Estimates, from a fitted model

For each compound: ML-estimated Young's modulus [GPa]; ML-estimated highest optical phonon frequency [cm-1]; ML-estimated mean atomic volume [Å³]; ML-estimated bulk modulus [GPa]
HfZrCO: 305 632 12.5 228
AsVMo$_{2}$O$_{8}$: 103 934 12.7 66
AlNRh$_{2}$: 255 560 11.7 221
BCCuH8: 22.3 3094 8.8 14.8
Ca$_{3}$Gd$_{6}$Ge$_{6}$Mo$_{2}$O$_{28}$: 125 871 13.1 117
SrHgPdO$_{3}$: 94 614 15.2 89
CsMn$_{2}$O$_{4}$: 79 720 14.9 69
Ti$_{4}$NbO$_{4}$Br: 188 625 13.2 135
Ba$_{0.92}$Ni$_{4}$Bi$_{5.46}$Sr$_{6.54}$: 52 190 31 38.8
Nd$_{4}$Mn$_{1.3}$Fe$_{0.7}$Cd$_{0.97}$Si$_{4}$: 119 342 21 83
Y$_{3}$Si$_{2}$: 132 308 24 77
Mo$_{3}$N$_{4}$: 391 763 10.2 308
C$_{2}$S$_{2}$Te: 16.9 1449 22 12.7
neodymium pyrogermanate: 148 843 13.3 133
Ta$_{3}$Ti$_{5}$O$_{0.02}$: 77 278 17.6 129
R-3m BaV0.72Mn0.28O3: 107 877 14.5 91